Predictions of a model fitted to DFT for possibly hypothetical materials (not calculations).

At the ML-DFT (r2SCAN) level, tetragonal Al4 Co5 Nb1 (P4/mmm, tetragonal) shows a lateral contraction ratio ν of 0.214. At the ML-DFT (r2SCAN) level, the (110) surface of tetragonal F6 Nb1 Zn1 (P42/m, tetragonal) shows a mean in-plane tensile surface stress of 0.17 N/m.